Estimates, from a fitted model

# ML-estimated melting temperature [kelvins]; ML-estimated volume per atom [Å³]; ML-estimated thermal conductivity [W/m·K]
NaTi₁₃ intermetallic 1615, 18.1, 12.4
Er2CBr2 1505, 24, 3.16
Nb₃Ru₇ intermetallic 2081, 14.8, 22.7
Br4 C6 S2 566, 21, 2.33
Ge2 O9 V2 1117, 12.6, 5.4
Al3 Ge1 (P6₃/mmc) 805, 17.4, 63
MgSb₂ (magnesium antimonide) 826, 30, 3.30
O9 Se2 Sn4 1329, 14.7, 3.88
SrDy2 1188, 39, 7.0
HfS₀.₁O₁.₉ 2613, 11.8, 5.1
Ba7 Br2 H12 1160, 20, 1.81
AgSbO2 944, 16.2, 1.34
ZrCu2 1314, 15.3, 21.8
MgAl₆ intermetallic 913, 17.7, 118
Ti₄B (titanium boride) 1791, 14.9, 18.9
Li6ZnBr8 (Fm-3m) 734, 22, 0.78
BaWO3 2161, 13.4, 42.8
CdCrP₂ (cadmium chromium phosphide) 1313, 17.2, 4.44
Al2 As1 1148, 19.3, 28.4
Sr₂Ga intermetallic 969, 38, 0.99
HClCN 330, 14.1, 2.90
Rh₈Ni intermetallic 1953, 13.5, 91
KLiO (potassium lithium oxide) 1079, 14.9, 3.04
ZnIr 1725, 13.8, 89